Values estimated by a neural network for known or invented materials.

ML-HSE06 gives triclinic Li2VSe4 (space group P1) an estimated band gap of 1.24 eV.